Within ML-r²SCAN with HSE06 band edges, I on O's site in SrCa(CO3)2 (Pmc21) (in the growth that favours it most) (remark: further charges may be stable) is found to have a formation energy with Fermi level in mid gap of 3.8 eV. Within ML-r²SCAN with HSE06 band edges, an O vacancy (V_O) in Ca3Ga3NbSi2O14 (CNGS) (P-1) (in the growth limit that most favours this defect) (remark: further charges may be stable) is found to have a formation energy with Fermi level in mid gap of -0.1 eV. Within ML-r²SCAN with HSE06 band edges, Sn on Sb's site in TaRuSb (F-43m) (in the growth that favours it most) (remark: further charges may be stable) is found to have a formation energy with Fermi level in mid gap of 0.1 eV. Interstitial Br in Ag2CdSnTe2Se2 (C2) was studied in an ML model of the study of a defect (r²SCAN+rVV10, against HSE06's band edges) (remark: further charges may be stable), where its defect's formation energy in mid-gap, under the growth that favours it equals 1.8 eV. Within ML-r²SCAN+rVV10 with HSE06 band edges, N on S's site in InSbS3 (Pnma) (in the growth that favours it most) (remark: further charges may be stable) is found to have a formation energy with Fermi level in mid gap of 2.4 eV. Within ML-r²SCAN with HSE06 band edges, Ca on Ga's site in Ba2InGaO5 (Imma) (in the growth that favours it most) (remark: further charges may be stable) is found to have a formation energy with Fermi level in mid gap of 0.9 eV. S-site Zn (Zn_S) in CuSbS3 (R-3) (in the growth limit that most favours this defect) was studied in ML-r²SCAN+rVV10 with HSE06 band edges (remark: further charges may be stable), where its formation energy with Fermi level in mid gap equals 2.0 eV. O-site F (F_O) in YbGd2Pa3O12 (ytterbium gadolinium protactinium oxide) (P4/mmm) (in the growth limit that most favours this defect) was studied in ML-r²SCAN+rVV10 with HSE06 band edges (remark: further charges may be stable), where its formation energy with Fermi level in mid gap equals -1.2 eV. Li-site Zn (Zn_Li) in LiSr2ReN4 (lithium strontium rhenium nitride) (P2_1/m) (in the growth limit that most favours this defect) was studied in ML-r²SCAN with HSE06 band edges (remark: further charges may be stable), where its formation energy with Fermi level in mid gap equals -0.3 eV. Se-site N (N_Se) in CaSrSn2Se3S (P2_1) was studied in an ML model of the study of a defect (r²SCAN, against HSE06's band edges, with one trapped carrier's self-interaction removed) (remark: further charges may be stable), where its defect's formation energy in mid-gap, under the growth that favours it equals 2.1 eV. Antisite Se on the K sublattice (Se_K) in RbKMoSe4 (rubidium potassium molybdenum selenide) (P2_12_12_1) (in the growth limit that most favours this defect) was studied in ML-r²SCAN+rVV10 with HSE06 band edges (remark: further charges may be stable), where its formation energy with Fermi level in mid gap equals 1.0 eV. Within ML-r²SCAN with HSE06 band edges, Ti-site Ge (Ge_Ti) in Ba4PdTi2O10 (barium palladium titanium oxide) (Cmce) (in the growth limit that most favours this defect) (remark: further charges may be stable) is found to have a formation energy with Fermi level in mid gap of 0.2 eV. Nb-site W (W_Nb) in CuNb3O8 (copper niobium oxide) (P2_1/c) (in the growth limit that most favours this defect) was studied in ML-r²SCAN with HSE06 band edges (remark: further charges may be stable), where its formation energy with Fermi level in mid gap equals 0.5 eV. Na at an interstitial site (Na_i) in Ba2Ge (barium germanide) (Pnma) (in the growth limit that most favours this defect) was studied in ML-r²SCAN with HSE06 band edges (remark: further charges may be stable), where its formation energy with Fermi level in mid gap equals 0.7 eV. Within ML-r²SCAN with HSE06 band edges, S-site N (N_S) in CuHg2GaS4 (copper mercury gallium sulfide) (I-4) (in the growth limit that most favours this defect) (remark: further charges may be stable) is found to have a formation energy with Fermi level in mid gap of 3.3 eV. H at an interstitial site (H_i) in MgPoGe2O7 (P-1) was studied in an ML model of the study of a defect (r²SCAN, against HSE06's band edges) (remark: further charges may be stable), where its defect's formation energy in mid-gap, under the growth that favours it equals 0.4 eV. Within ML-r²SCAN with HSE06 band edges, interstitial Br in GaAlF6 (R-3) (in the growth that favours it most) (remark: further charges may be stable) is found to have a formation energy with Fermi level in mid gap of 5.6 eV. A Sr vacancy (V_Sr) in SrLaO2Br (P4mm) (in the growth limit that most favours this defect) was studied in ML-r²SCAN with HSE06 band edges (remark: further charges may be stable), where its formation energy with Fermi level in mid gap equals 1.8 eV. Within ML-r²SCAN with HSE06 band edges, interstitial O (O_i) in Y2Zn2O5 (yttrium zinc oxide) (C2/m) (in the growth limit that most favours this defect) (remark: further charges may be stable) is found to have a formation energy with Fermi level in mid gap of 1.3 eV. Interstitial Se (Se_i) in Sb4V2Se11 (P-1) (in the growth limit that most favours this defect) was studied in ML-r²SCAN with HSE06 band edges (remark: further charges may be stable), where its formation energy with Fermi level in mid gap equals 0.8 eV. H at an interstitial site (H_i) in Na3La2YS6 (sodium lanthanum yttrium sulfide) (C2/m) (in the growth limit that most favours this defect) was studied in ML-r²SCAN with HSE06 band edges (remark: further charges may be stable), where its formation energy with Fermi level in mid gap equals 1.3 eV. Within an ML model of the study of a defect (r²SCAN+rVV10, against HSE06's band edges), Zn at an interstitial site (Zn_i) in Ge2SiS6 (Pna2_1) (remark: further charges may be stable) is found to have a defect's formation energy in mid-gap, under the growth that favours it of 1.8 eV. Mg on Al's site in YAl3(BO3)4 (R32) (in the growth that favours it most) was studied in ML-r²SCAN with HSE06 band edges (remark: further charges may be stable), where its formation energy with Fermi level in mid gap equals -0.4 eV. Within ML-r²SCAN with HSE06 band edges, an O vacancy (V_O) in BaSiO3 (barium metasilicate) (P-1) (in the growth limit that most favours this defect) (remark: further charges may be stable) is found to have a formation energy with Fermi level in mid gap of 0.9 eV.